# Output of a DFT surrogate for known or invented materials

With ML-r²SCAN+rVV10, we obtain for Pnma NiGe(011) on P21/c La2SiO5(010) (remark: this method failed a lab check) a work of separation of 0.90 J/m².

Calculations on a (201)-oriented InLi5O4 surface (Pmmn) with ML-r²SCAN yield an ionization energy of 4.73 eV.